According to ML-r2SCAN meta-GGA, orthorhombic SnAc$_{3}$S$_{2}$(001) surface [Pmma, orthorhombic] has a work function Φ of 2.01 eV.
According to ML-r2SCAN meta-GGA, the (101) surface of Y3Sc2Rh3 [Cmcm] has a work function Φ of 3.14 eV.
At the ML-r2SCAN meta-GGA level, the (11-2) surface of BaTi5N4 [C2/m] shows a work function Φ of 2.70 eV.
According to ML-r2SCAN meta-GGA, hexagonal Ce$_{2}$MgSe$_{3}$(10$\bar{1}$0) surface [P6$_{3}$/mmc, hexagonal] has a work function Φ of 3.00 eV.
According to ML-r²SCAN+rVV10, orthorhombic Al$_{2}$Co$_{3}$Ge$_{2}$(011) surface [Immm, orthorhombic] has a work function Φ of 4.66 eV.
At the ML-r2SCAN meta-GGA level, orthorhombic MgLu$_{3}$O(130) surface [Cmcm, orthorhombic] shows a work function Φ of 3.36 eV.
At the ML-r2SCAN meta-GGA level, cubic Ni$_{2}$V$_{4}$N(100) surface [Fd$\bar{3}$m, cubic] shows a work function Φ of 4.08 eV.
According to ML-DFT (PBEsol), the (001) surface of GaSn4 [Ccce] has a work function Φ of 4.20 eV.
According to ML-r2SCAN meta-GGA, orthorhombic RhTiGe(210) surface [Pnma, orthorhombic] has a work function Φ of 4.55 eV.
According to ML-r2SCAN meta-GGA, orthorhombic W$_{3}$Cr$_{2}$Nb(102) surface [Amm2, orthorhombic] has a work function Φ of 4.22 eV.
At the ML-r2SCAN meta-GGA level, orthorhombic Fe$_{4}$Ti$_{2}$YSi$_{3}$(010) surface [Pnnm, orthorhombic] shows a work function Φ of 3.23 eV.
At the ML-r2SCAN meta-GGA level, the (011) surface of Hf8Ga16SbPd7 [Pmmn] shows a work function Φ of 4.34 eV.